Surrogate-model predictions

When BiInO3(010) on top of RbNdSe2(10-14) is calculated with ML-predicted r2SCAN+rVV10, the separation work is 0.8 J/m2.